# Learned estimates of DFT results for possibly hypothetical materials (not first-principles results)

Formula & Space group & Functional & Result \\
\hline
Al2CdS4 & Cmcm & ML-hybrid DFT (HSE06) & high-frequency relative permittivity 4.59 \\
AuLu4O36Ta11 & P-1 & ML-hybrid DFT (HSE06) & high-frequency relative permittivity 4.62 \\
InScTe3Zn & Cc & ML-DFT (r2SCAN) & r2SCAN electronic dielectric constant 11.0 \\
AgCsMoS4Se2Sr & P2_1/c & ML-r2SCAN and r2SCAN+rVV10 & high-frequency relative permittivity 5.42 \\
Li6MgI8 & Fm-3m & ML-hybrid DFT (HSE06) & high-frequency relative permittivity 3.79 \\
Sr2GeO3 & P63cm & ML-DFT (r2SCAN) & r2SCAN electronic dielectric constant 3.73 \\
FeO3Ti & P1 & ML-r2SCAN+U and HSE06 & high-frequency relative permittivity 5.32 \\
As2Li9O12P & R3c & ML-hybrid DFT (HSE06) & high-frequency relative permittivity 2.55 \\
RbS2Sc & P6_3/mmc & ML-r2SCAN and PBEsol+U & high-frequency relative permittivity 5.51 \\
CsNpO6Sb & Imma & ML-DFT (r2SCAN) & r2SCAN electronic dielectric constant 4.37 \\
MoO3V & R3c & ML-DFT (r2SCAN) & high-frequency relative permittivity 8.7 \\
Ag2O6SeZr & R-3 & ML-hybrid DFT (HSE06) & high-frequency relative permittivity 4.87 \\
AlS6Y3 & Pnnm & ML-DFT (r2SCAN) & r2SCAN electronic dielectric constant 6.90 \\
Ac2I3N & Pbcn & ML-DFT (r2SCAN) & r2SCAN electronic dielectric constant 4.90 \\
Cu2GeNiS4 & C2 & ML-DFT (r2SCAN) & high-frequency relative permittivity 13.6 \\
La2Po3S6Se2TeY6 & R3m & ML-hybrid DFT (HSE06) & high-frequency relative permittivity 6.95 \\
BaIn2O4 & P6_3 & ML-r2SCANh & high-frequency relative permittivity 3.43 \\
Ca3HfO5 & P2_1/c & ML-DFT (r2SCAN) & high-frequency relative permittivity 3.71 \\
BO3S3Y3 & P-1 & ML-r2SCAN and PBEsol & high-frequency relative permittivity 5.88 \\
BaSiP2 & I4/mcm & ML-HSEsol & high-frequency relative permittivity 8.1 \\
Ga7MoO28Si8 & P-3m1 & ML-DFT (r2SCAN) & high-frequency relative permittivity 3.18 \\
Cd4SeTe3 & Pmm2 & ML-DFT (r2SCAN) & r2SCAN electronic dielectric constant 7.32 \\
MgS41Sn9Ti9 & Cm & ML-hybrid DFT (HSE06) & high-frequency relative permittivity 7.39 \\
Er8O7STe4 & P-3m1 & ML-r2SCAN and r2SCAN+rVV10 & high-frequency relative permittivity 6.40 \\
InLi6MoO10V & P1 & ML-DFT (r2SCAN) & high-frequency relative permittivity 3.80 \\
Hg4OF6 & P42/nmc & ML-DFT (r2SCAN) & r2SCAN electronic dielectric constant 3.88 \\
AlNaO11Sn3Sr3 & P6_4 & ML-DFT (r2SCAN) & high-frequency relative permittivity 3.46 \\
K2O4TiZn & C2/c & ML-HSE06, on the structure from r2SCAN+U & high-frequency relative permittivity 2.90 \\
LuN2OTa & Fmmm & ML-r2SCANh & high-frequency relative permittivity 7.19 \\
Ca3CdMgO5 & P1 & ML-hybrid DFT (HSE06) & high-frequency relative permittivity 3.60 \\
O17Pb4Ta2Te2 & P-6m2 & ML-DFT (r2SCAN) & high-frequency relative permittivity 5.18 \\
MgO4W & P2/c & ML-r2SCAN+U & high-frequency relative permittivity 4.13 \\